Surrogate-model predictions

ML-estimated r2SCAN+rVV10 gives P-62m Pd2Si(0001) on P-3m1 Ni2In3(0001) a work of separation of 2.5 J m⁻².
ML-estimated r2SCAN+rVV10 predicts that CuAl₂(101) [I4/mcm] deposited on BaSnF₆(112̄0) [R3̄] (remark: this method failed a lab check: work of separation) has a work of separation of 0.5 J m⁻².
ML-estimated r2SCAN+rVV10 gives Cmcm HfSi2(001) on P4/mbm Mo3B2(100) a work of separation of 4.5 J m⁻².
ML-estimated r2SCAN+rVV10 predicts that NbB(010) [Cmcm] deposited on Ta(100) [Im3̄m] has a work of separation of 6.9 J m⁻².
ML-estimated r2SCAN+rVV10 predicts that ZrPtGe(100) [Pnma] deposited on NaCl(110) [Fm3̄m] (remark: this method failed a lab check: work of separation) has a work of separation of 1 J m⁻².
ML-estimated r2SCAN+rVV10 gives SrSb₂O₆(112̄0) [P3̄1m] deposited on Sr₂Ge(100) [Pnma] a work of separation of 2.3 J m⁻².
ML-estimated r2SCAN+rVV10 predicts that Mg₃Sb₂(011̄1) [P3̄m1] deposited on Cs₂Se₃(110) [Cmc2₁] has a work of separation of 0.7 J m⁻².
ML-estimated r2SCAN+rVV10 predicts that CrO₂(100) [P4₂/mnm] deposited on MgRh₂O₄(110) [Fd3̄m] (remark: this method failed a lab check: work of separation) has a work of separation of 2.8 J m⁻².